Fm-3m SrF2(111) on P42/mnm SnO2(101) | ML-r2SCAN+rVV10 with HSE06 band edges | valence offset (film less substrate) -2.35 eV